Estimates for ideal, clean interfaces

formula & functional & remark & ideal work of separation [J/m²] \\
\hline
tetragonal SrS2(001) deposited on zircon-type ZrSiO4(110) & ML-r2SCAN+rVV10 & - & 0.91 \\
Fm-3m ThN(100) on I41/a BaMoO4(001) & ML-r2SCAN+rVV10 & this method failed a lab check: work of separation & 1.5 \\
Pm-3m VTc(100) on R-3m NaRhO2(10-14) & ML-r2SCAN+rVV10 & this method failed a lab check: work of separation & 4.83 \\
tetragonal MnPd(001) deposited on cubic TmMg(110) & ML-r2SCAN+rVV10 & - & 2.84 \\
Zr-terminated SrZrO3(101) with a Ga(010) overlayer & ML-r2SCAN+rVV10 & this method failed a lab check: a work of adhesion's change between two substrates & 0.81 \\
hexagonal Ti(0001) deposited on ε-Ni3N(0001) & ML-r2SCAN+rVV10 & - & 6.21 \\
body-centered cubic Na(111) deposited on tetragonal KN3(100) & ML-r2SCAN+rVV10 & this method failed a lab check: work of separation & 0.35 \\
face-centered cubic Al(110) deposited on cubic MgTe2(110) & ML-r2SCAN+rVV10 & this method failed a lab check: work of separation & 1.09 \\
hexagonal PtSb(10-11) deposited on face-centered cubic Pd(110) & ML-r2SCAN+rVV10 & - & 3.32 \\
AlB2-type ThNi2(0001) deposited on delafossite PtCoO2(0001) & ML-r2SCAN+rVV10 & - & 5.37 \\
cubic Nb3Sn(110) deposited on tetragonal RbAlF4(001) & ML-r2SCAN+rVV10 & this method failed a lab check: work of separation & 0.21 \\
cubic HoTl(111) deposited on tetragonal CdZnTe2(001) [zincblende (100)] & ML-r2SCAN+rVV10 & this method failed a lab check: work of separation & 1.6 \\